NbSb2Ti5 [P-4m2]
functional: ML-r2SCAN, quasi-harmonic to first order
mean linear thermal expansion coefficient at 300 K from r2SCAN: 9 ppm/°C